{"compound": "YScPd₂Sb₂", "space_group": "P1̄, #2", "method": "ML-r2SCAN meta-GGA", "remark": "without LO-TO splitting", "top optical phonon [cm-1]": 218}
{"compound": "MnHfCl6", "space_group": "P-31c", "method": "ML-r2SCAN+U+rVV10", "remark": "without LO-TO splitting", "top optical phonon [cm-1]": 341}